Machine-learning estimates, not calculations

Compound	Functional	Remark	Work of separation [J/m²]
hexagonal NbN(101̄1)/monoclinic HfSe₃(101̄) junction	ML-estimated r2SCAN+rVV10	this method failed a lab check: work of separation	2.9
Ru(0001) on CaO(110) (rock salt structure)	ML-estimated r2SCAN+rVV10	this method failed a lab check: a work of adhesion's change between two substrates	1.6
rhombohedral perovskite LaCuO₃(101̄4)/cubic CdSe(110) junction	ML-estimated r2SCAN+rVV10	this method failed a lab check: work of separation	0.8
ScN(001) covered by Y(0001)	ML-estimated r2SCAN+rVV10	this method failed its lab check	1.7
Pnma Ni3B(010) on Fm-3m Co2MnSi(110)	ML-estimated r2SCAN+rVV10	-	4.4
rhombohedral Ni₃C(101̄4)/bct In(110) junction	ML-estimated r2SCAN+rVV10	-	3.2
F-43m BN(100) on F-43m LiZnN(100)	ML-estimated r2SCAN+rVV10	-	5.2
P4/mmm NbIr(110) on Pnma PdGe(101)	ML-estimated r2SCAN+rVV10	-	3.5
F-43m BeSe(110) on I-42d AgGaTe2(101)	ML-estimated r2SCAN+rVV10	-	0.3
tetragonal TaMoN(001)/orthorhombic AgCu₂PS₄(010) junction	ML-estimated r2SCAN+rVV10	this method failed a lab check: work of separation	1.1
rhombohedral MoB₂(101̄1)/orthorhombic Cu₂GeTe₃(121) junction	ML-estimated r2SCAN+rVV10	-	2.2
TiAl(101) on NiSi(111) (MnP structure)	ML-estimated r2SCAN+rVV10	this method has passed no lab check, and failed one on pairs that react	3.4